Bi5Sb5Pd9Pt6 (Ama2) was studied in ML-r²SCAN, where its predicted E$_g$ (with SOC) equals 0.00 eV.
Mn$_7$Ge$_2$Bi$_2$ (P$\bar{4}$m2) was studied in ML-HSE06, where its predicted E$_g$ (with SOC) equals 0.05 eV.
Within ML-r²SCAN, Ba$_2$TiFeNi$_6$Pd$_2$ (Pnma) is found to have a predicted E$_g$ (with SOC) of 0.00 eV.
YBiCs (I4/mmm) was studied in ML-HSE06, where its predicted E$_g$ (with SOC) equals 0.11 eV.
La$_4$SbTe$_3$ (Cmmm) was studied in ML-r²SCAN+rVV10, where its predicted E$_g$ (with SOC) equals 0.00 eV.
Rb$_3$BrF$_2$ (P$\bar{3}$m1) was studied in ML-HSE06, where its predicted E$_g$ (with SOC) equals 5.65 eV.
Within ML-HSE06, MgCdGa$_4$O$_8$ (P4/n) is found to have a predicted E$_g$ (with SOC) of 3.59 eV.
Within ML-r²SCAN, Cs$_3$Na$_2$Ca$_2$As$_{12}$H$_{19}$ (P$\bar{1}$) is found to have a predicted E$_g$ (with SOC) of 1.80 eV.
Ca$_6$TeS$_5$ (C2/m) was studied in ML-HSE06, where its predicted E$_g$ (with SOC) equals 2.67 eV.
Within ML-r²SCAN+rVV10, IrTeSe$_4$ (C2/m) is found to have a predicted E$_g$ (with SOC) of 0.00 eV.
IrAlGa (Pnma) was studied in ML-r²SCAN, where its predicted E$_g$ (with SOC) equals 0.00 eV.
Cu$_4$AuAl (C2/m) was studied in ML-r²SCAN, where its predicted E$_g$ (with SOC) equals 0.00 eV.
Within ML-r²SCAN, Ba$_2$Pd$_6$MgIn (C2/m) is found to have a predicted E$_g$ (with SOC) of 0.00 eV.
Within ML-r²SCAN, Ag$_8$Se (I4/mmm) is found to have a predicted E$_g$ (with SOC) of 0.00 eV.
Pt$_3$Ga$_2$Sn$_2$ (C2/m) was studied in ML-r²SCAN, where its predicted E$_g$ (with SOC) equals 0.00 eV.
Within ML-r²SCAN, LaDy$_{10}$HfNb$_2$Ga$_4$ (Pmmm) (remark: 4f levels left out) is found to have a predicted E$_g$ (with SOC) of 0.00 eV.
NH$_4$Cd$_2$BrF$_4$ (Pmmn) was studied in ML-r²SCAN, where its predicted E$_g$ (with SOC) equals 3.06 eV.
Cs$_2$Sr$_4$S$_2$I$_3$F$_3$ (P$\bar{1}$) was studied in ML-r²SCAN+rVV10, where its predicted E$_g$ (with SOC) equals 3.67 eV.
Within ML-HSE06, Ag$_2$MgSiS$_4$ (P$\bar{4}$2m) is found to have a predicted E$_g$ (with SOC) of 2.61 eV.
NiGa5Te (P4/mmm) was studied in ML-r²SCAN, where its predicted E$_g$ (with SOC) equals 0.00 eV.
Ca4N2S (Cmcm) was studied in ML-HSE06, where its predicted E$_g$ (with SOC) equals 1.84 eV.
Within ML-GW (G₀W₀@r²SCAN), CaB$_2$C$_2$ (F$\bar{4}$3m) is found to have a predicted E$_g$ (with SOC) of 1.03 eV.
RhCu$_5$ (C2/m) was studied in ML-r²SCAN, where its predicted E$_g$ (with SOC) equals 0.00 eV.
Within ML-r²SCAN+rVV10, AgMgGe$_2$Te$_4$ (P$\bar{1}$) is found to have a predicted E$_g$ (with SOC) of 0.12 eV.